Rough figures, taken from calculations and perturbed at random.

Property: association energy ($\mathrm{S_{C}}^{+}$ + $\mathrm{V_{C}}^{-}$ -> ($\mathrm{S_{C}}$-$\mathrm{V_{C}}$)$^{0}$, positive = bound); system: a S–vacancy defect pair ($\mathrm{S_{C}}$–$\mathrm{V_{C}}$) in 4H-carborundum (P6$_3$mc); approximate hybrid DFT (HSE06) value: about 3.2 eV.
The association energy ($\mathrm{Ga_{Zr}}^{-}$ + $\mathrm{Mg_{Zr}}^{2-}$ -> ($\mathrm{Ga_{Zr}}$-$\mathrm{Mg_{Zr}}$)$^{3-}$, positive = bound) obtained with approximate DFT (r2SCAN) for a Ga–Mg defect pair ($\mathrm{Ga_{Zr}}$–$\mathrm{Mg_{Zr}}$) in monoclinic zirconium(IV) oxide (P2$_1$/c) is -0.28 eV.
For Ba on Hf's site next to W on Hf's site in monoclinic HfO2 (P21/c), the approximate DFT (r2SCAN) association energy ($\mathrm{Ba_{Hf}}^{2-}$ + $\mathrm{W_{Hf}}^{2+}$ -> ($\mathrm{Ba_{Hf}}$-$\mathrm{W_{Hf}}$)$^{0}$, positive = bound) is about 1.1 eV.
Approximate PBE0 predicts the association energy ($\mathrm{Zn_{In}}^{-}$ + $\mathrm{Zn_{In}}^{-}$ -> ($\mathrm{Zn_{In}}$-$\mathrm{Zn_{In}}$)$^{2-}$, positive = bound) for a Zn–Zn defect pair ($\mathrm{Zn_{In}}$–$\mathrm{Zn_{In}}$) in cubic diindium trioxide to be about -0.32 eV.
Going by approximate hybrid DFT (HSE06), the association energy (Fermi level at the valence band maximum, positive = bound) for a N–vacancy defect pair ($\mathrm{N_{O}}$–$\mathrm{V_{Al}}$) in theta-aluminum(III) oxide (remark: N_O–v_Al(+4) may not be converged; N_O–v_Al can rearrange into a lower defect; v_Al(+2) can rearrange into a lower defect; the host may rearrange around v_Al(+2)) should be 6.29 eV.
At the approximate hybrid DFT (HSE06) level, the association energy ($\mathrm{P_{Te}}^{-}$ + $\mathrm{V_{Zn}}^{0}$ + 2 h⁺ -> ($\mathrm{P_{Te}}$-$\mathrm{V_{Zn}}$)$^{+}$, positive = bound) for a P–vacancy defect pair ($\mathrm{P_{Te}}$–$\mathrm{V_{Zn}}$) in zinc telluride (ZnTe) (F$\bar{4}$3m) (remark: the host may rearrange around P_Te–v_Zn(+1); P_Te–v_Zn can rearrange into a lower defect) is 1.1 eV.
In this work, the association energy (Fermi level at the conduction band minimum, positive = bound) for an Au–Li defect pair ($\mathrm{Au_{Si}}$–$\mathrm{Li_{i}}$) in diamond cubic elemental silicon (Fd$\bar{3}$m) at the approximate hybrid DFT (HSE06) level is about 1.0 eV.
Modelling La on Zr's site next to Y on Zr's site in HfZrO4 (Pc, an ordered alloy) with approximate hybrid DFT (HSE06), one finds that the association energy ($\mathrm{La_{Zr}}^{-}$ + $\mathrm{Y_{Zr}}^{-}$ -> ($\mathrm{La_{Zr}}$-$\mathrm{Y_{Zr}}$)$^{2-}$, positive = bound) is -0.13 eV.
Turning to an Al–Y defect pair ($\mathrm{Al_{Hf}}$–$\mathrm{Y_{Zr}}$) in hafnium zirconate (HfZrO$_4$) (Pc, ordered mixed crystal) (remark: the host may rearrange around Al_Hf–Y_Zr(0)), the approximate hybrid DFT (HSE06) association energy ($\mathrm{Al_{Hf}}^{0}$ + $\mathrm{Y_{Zr}}^{0}$ -> ($\mathrm{Al_{Hf}}$-$\mathrm{Y_{Zr}}$)$^{0}$, positive = bound) amounts to 1.1 eV.
As for Ca on Ga's site next to Li on Ga's site in β-Ga2O3 (C2/m), the association energy ($\mathrm{Ca_{Ga}}^{-}$ + $\mathrm{Li_{Ga}}^{+}$ -> ($\mathrm{Ca_{Ga}}$-$\mathrm{Li_{Ga}}$)$^{0}$, positive = bound) with approximate DFT (r2SCAN) comes out at about 1.35 eV.
In the approximate hybrid DFT (HSE06) description of a Si–vacancy defect pair ($\mathrm{Si_{Hf}}$–$\mathrm{V_{Hf}}$) in hafnium zirconate (HfZrO$_4$) (Pc, ordered mixed crystal) (remark: the host may rearrange around Si_Hf–v_Hf(-1); the host may rearrange around v_Hf(-1); v_Hf can rearrange into a lower defect), the association energy ($\mathrm{Si_{Hf}}^{0}$ + $\mathrm{V_{Hf}}^{-}$ -> ($\mathrm{Si_{Hf}}$-$\mathrm{V_{Hf}}$)$^{-}$, positive = bound) is 1.14 eV.
Density functional theory with approximate DFT (r2SCAN) puts the association energy ($\mathrm{Ba_{Hf}}^{0}$ + $\mathrm{H_{i}}^{+}$ -> ($\mathrm{Ba_{Hf}}$-$\mathrm{H_{i}}$)$^{+}$, positive = bound) for a Ba–H defect pair ($\mathrm{Ba_{Hf}}$–$\mathrm{H_{i}}$) in monoclinic hafnium(IV) oxide (remark: the host may rearrange around Ba_Hf–H_i(+1); the host may rearrange around Ba_Hf(0)) at about 0.5 eV.
Approximate hybrid DFT (HSE06) | a N–P defect pair ($\mathrm{N_{C}}$–$\mathrm{P_{Si}}$) in 4H-carborundum | association energy (Fermi level at the conduction band minimum, positive = bound) | 1.01 eV
Based on approximate hybrid DFT (HSE06), the association energy (Fermi level at the host's own trapped hole's level, positive = bound) for a vacancy–vacancy defect pair ($\mathrm{V_{In}}$–$\mathrm{V_{O}}$) in bixbyite diindium trioxide (Ia$\bar{3}$) (remark: the host may rearrange around v_In–v_O(+3); v_In(+2) can rearrange into a lower defect; the host may rearrange around v_In(+2)) is estimated at 0.74 eV.
System: Cd on Ga's site next to interstitial F in wurtzite GaN (P63mc) (remark: Cd_Ga–F_i can rearrange into a lower defect; F_i can rearrange into a lower defect); functional: approximate DFT (r2SCAN); association energy ($\mathrm{Cd_{Ga}}^{-}$ + $\mathrm{F_{i}}^{0}$ -> ($\mathrm{Cd_{Ga}}$-$\mathrm{F_{i}}$)$^{-}$, positive = bound): 0.72 eV.
